Surrogate-model predictions

Calculations on Mo3Al2C(110) on CdCl2(0001) with estimated r2SCAN+rVV10 (remark: this method failed a lab check: work of separation) yield a work of separation W_sep of 0.44 J m-2.
Calculations on Ti(10-11) on Sr2SnS4(100) with estimated r2SCAN+rVV10 (remark: this method failed a lab check: work of separation) yield a work of separation W_sep of 2.3 J m-2.
With estimated r2SCAN+rVV10, we obtain for B-terminated aluminium diboride-structured MgB2(10−14) covered by Sn(100) (remark: this method has passed no lab check, and failed one on pairs that react) a work of separation W_sep of 1.33 J m-2.
Calculations on Ta(110) on LaCuO3(10-14) with estimated r2SCAN+rVV10 yield a work of separation W_sep of 6.2 J m-2.
Calculations on hexagonal Co(0001) on Nd2O2Te(103) with estimated r2SCAN+rVV10 (remark: this method failed a lab check: work of separation) yield a work of separation W_sep of 1.56 J m-2.
Calculations on PrPt2(100) on Bi2TeO5(100) with estimated r2SCAN+rVV10 (remark: this method failed a lab check: work of separation) yield a work of separation W_sep of 2.34 J m-2.
With estimated r2SCAN+rVV10, we obtain for KCl(110) on Th2N2Te(103) a work of separation W_sep of 0.42 J m-2.
Calculations on Fd-3m YNi2(100) on Pm-3m VTc(110) with estimated r2SCAN+rVV10 yield a work of separation W_sep of 3.92 J m-2.
With estimated r2SCAN+rVV10, we obtain for Y5Ge3(10-10) on Ta3B2(110) a work of separation W_sep of 4.03 J m-2.
With estimated r2SCAN+rVV10, we obtain for TaMoN(001) on RbPrSe2(0001) (remark: this method failed a lab check: work of separation) a work of separation W_sep of 0.33 J m-2.
Calculations on P42/mnm TiO2(101) on Pnnm OsAs2(010) with estimated r2SCAN+rVV10 yield a work of separation W_sep of 0.72 J m-2.
Calculations on TiNiSn(110) on CuInSe2(101) with estimated r2SCAN+rVV10 yield a work of separation W_sep of 1.76 J m-2.
With estimated r2SCAN+rVV10, we obtain for Pmmn RuB2(001) on P6/mmm ThNi2(0001) a work of separation W_sep of 4.82 J m-2.
With estimated r2SCAN+rVV10, we obtain for scheelite-structured CaWO4(112) covered by Sc(0001) (remark: this method failed a lab check: a work of adhesion's change between two substrates) a work of separation W_sep of 2.4 J m-2.
With estimated r2SCAN+rVV10, we obtain for PbSe(100) on rhombohedral Ga2O3(10-11) a work of separation W_sep of 1.14 J m-2.
Calculations on Ta2C(0001) on BiF3(101) with estimated r2SCAN+rVV10 (remark: this method failed a lab check: work of separation) yield a work of separation W_sep of 2.19 J m-2.